Compound	Symmetry	Case	Theory	Remark	Result
La2TiO5	Pnma	Mn on Ti's site, in the growth that favours it most	ML-r2SCAN with HSE06 band edges	further charges may be stable	formation energy with Fermi level in mid gap 0.4 eV
SrBi6O4(PO4)4	P-1, No. 2	S_O, under the most favorable growth conditions for the defect	ML-r2SCAN with HSE06 band edges	further charges may be stable	formation energy with Fermi level in mid gap 1.8 eV
CdAl2SnN4	Pc	Ti on Al's site	an ML model of the study of a defect (r2SCAN+rVV10, against HSE06's band edges)	further charges may be stable	defect's formation energy in mid-gap, under the growth that favours it -0.2 eV
ZnMnSi2O6	C2/c, No. 15	O_i, under the most favorable growth conditions for the defect	ML-r2SCAN with HSE06 band edges	further charges may be stable	formation energy with Fermi level in mid gap 2.0 eV
MgSr7O8	Cm	Co on Sr's site, in the growth that favours it most	ML-r2SCAN with HSE06 band edges	further charges may be stable	formation energy with Fermi level in mid gap 1.2 eV
Al3O3(BO3)	Pm, No. 6	Na_i	an ML model of the study of a defect (r2SCAN, against HSE06's band edges)	further charges may be stable	defect's formation energy in mid-gap, under the growth that favours it -0.1 eV
CdZnTe2	P-4m2	F on Te's site, in the growth that favours it most	ML-r2SCAN+rVV10 with HSE06 band edges	further charges may be stable	formation energy with Fermi level in mid gap 1.5 eV
NaScS2	R-3m, No. 166	Va_Sc, under the most favorable growth conditions for the defect	ML-r2SCAN with HSE06 band edges	further charges may be stable	formation energy with Fermi level in mid gap 2.2 eV
CaAgSeF	P4/nmm, No. 129	Va_Se, under the most favorable growth conditions for the defect	ML-r2SCAN with HSE06 band edges	further charges may be stable	formation energy with Fermi level in mid gap 1.8 eV
barytocalcite BaCa(CO3)2	-	La_Ca, under the most favorable growth conditions for the defect	ML-r2SCAN with HSE06 band edges	further charges may be stable	formation energy with Fermi level in mid gap 0.8 eV
Bi2Te2Se	R-3m, No. 166	N_Se, under the most favorable growth conditions for the defect	ML-r2SCAN+rVV10 with HSE06 band edges	further charges may be stable	formation energy with Fermi level in mid gap 3.4 eV
Ba2Ta2O7	Cmcm	interstitial Zn	an ML model of the study of a defect (r2SCAN, against HSE06's band edges)	further charges may be stable	defect's formation energy in mid-gap, under the growth that favours it -1.8 eV
MgIn2SnAs4	I-42m, No. 121	O_i	an ML model of the study of a defect (r2SCAN+rVV10, against HSE06's band edges)	further charges may be stable	defect's formation energy in mid-gap, under the growth that favours it 3.0 eV
Ba5Ge2N6	C2/c, No. 15	B_Ge	an ML model of the study of a defect (r2SCAN, against HSE06's band edges)	further charges may be stable	defect's formation energy in mid-gap, under the growth that favours it 1.6 eV
polar orthorhombic ZrO2	-	H_i	an ML model of the study of a defect (r2SCAN, against HSE06's band edges)	further charges may be stable	defect's formation energy in mid-gap, under the growth that favours it 1.0 eV
SnGe3O8	Immm	Mg on Sn's site	an ML model of the study of a defect (r2SCAN, against HSE06's band edges, with one trapped carrier's self-interaction removed)	further charges may be stable	defect's formation energy in mid-gap, under the growth that favours it 1.8 eV